{"compound": "GdAsO", "space_group": "#38", "method": "ML-r²SCAN", "enthalpy of formation [eV atom⁻¹]": -2.5}
{"compound": "Y6Ni5Bi4O20", "space_group": "#71", "method": "ML-r²SCAN", "orientation-averaged linear expansion coefficient α(300 K) [×10⁻⁶ K⁻¹]": 9}
{"compound": "WSi2(001) on an AgAlSe2(103) substrate", "method": "ML-r²SCAN+rVV10 with HSE06 band edges", "remark": "this method failed a lab check", "electron barrier height [eV]": 0.9}
{"compound": "PtS7", "space_group": "#107", "method": "ML-r²SCAN+rVV10", "predicted band gap [eV]": 1.0}
{"compound": "TlAsF6", "space_group": "#148", "system": "C replacing Tl", "method": "ML-HSE", "remark": "further charges may be stable", "(1+/0) thermodynamic transition level above the valence band edge [eV]": 3.6}
{"compound": "Sc2Si2O7(110)/CuAu(101) interface", "method": "ML-r²SCAN+rVV10 with HSE06 band edges", "electron barrier height [eV]": 2.2}
{"compound": "Sb2S3", "space_group": "#14", "system": "Cl replacing S", "method": "ML-r²SCAN+rVV10 with HSE06 band edges", "remark": "further charges may be stable", "(1+/0) thermodynamic transition level above the valence band edge [eV]": 1.6}
{"compound": "Sr4HoAgTeS5", "space_group": "#12", "system": "T/K = 300", "method": "ML-r²SCAN+rVV10", "isotopically pure lattice thermal conductivity [W m⁻¹ K⁻¹]": 1.3}
{"compound": "fcc Pt", "system": "titanium dissolved at low concentration", "method": "ML-r²SCAN", "enthalpy of solution from the pure element [eV]": -4.1}
{"compound": "LuMgScTc4Mo", "space_group": "C2/m", "system": "(010) surface", "method": "ML-GGA-PBEsol", "work function φ [eV]": 4.0}
{"compound": "Cu2TaO4", "space_group": "#14", "system": "neutral O vacancy, O-rich", "method": "ML-r²SCAN", "defect formation enthalpy ΔHf [eV]": 3.6}
{"compound": "EuIr3Ga2", "space_group": "#191", "system": "(30-31) slab", "method": "ML-r²SCAN", "work function φ [eV]": 4.2}
{"compound": "CdS/InxAl1−xAs (x = 0.25), coherently strained to (001)-oriented InP", "method": "ML-HSE06 with spin–orbit coupling", "remark": "this method failed a lab check", "conduction-band offset (In0.25Al0.75As minus CdS) [eV]": 0.9}
{"compound": "HfVAlTe", "space_group": "#164", "system": "(0001) slab", "method": "ML-r²SCAN", "O adsorption energy (r2SCAN) [eV]": -1.3}
{"compound": "Nd2Zr3N3", "space_group": "P4/mmm", "system": "(101) surface", "method": "an ML model of the study of adsorption in HSE06 (starting from r²SCAN's structures)", "ΔE_ads(OH) at the HSE06 level [eV]": -2.6}
{"compound": "amorphous (SrO)0.564(Al2O3)0.227(SiO2)0.209", "method": "an ML model of a learned potential", "volumetric mass density [g/cm³]": 3.6}
{"compound": "Pt3Sn(111) on Al2O3(11−20) (corundum structure)", "method": "ML-r²SCAN+rVV10 with HSE06 band edges", "electron barrier height [eV]": 3.7}
{"compound": "NbSe2/single-layer ZrSe3", "method": "ML-r²SCAN+rVV10 with HSE06 band edges", "remark": "this method failed a lab check", "electron barrier height [eV]": 1.0}
{"compound": "Ni(001) on Ta2Si(101) (CuAl2 structure)", "method": "ML-r²SCAN+rVV10", "remark": "this method failed a lab check", "ideal work of separation (W_sep) [J/m²]": 4.9}
{"compound": "amorphous (SnO2)0.68(TiO2)0.2(GeO2)0.12", "method": "ML-r²SCAN", "remark": "a learned potential made the glass", "static dielectric constant ε0": 15}
{"compound": "CaBi2", "space_group": "P63/mmc", "system": "Bi migration by the vacancy mechanism, path: the easiest", "method": "ML-r²SCAN on a learned potential's paths", "diffusion barrier [eV]": 0.3}
{"compound": "Tl(10-10)/single-layer BiOI", "method": "ML-r²SCAN+rVV10", "unrelaxed work of adhesion [J/m²]": 0.3}
{"compound": "Ge2SF2", "space_group": "#12", "method": "ML-r²SCAN+rVV10", "compression modulus [GPa]": 20}
{"compound": "Re(0001) on LaAlO3(11−20) (rhombohedral perovskite structure)", "method": "ML-r²SCAN+rVV10 with HSE06 band edges", "electron barrier height [eV]": 1.6}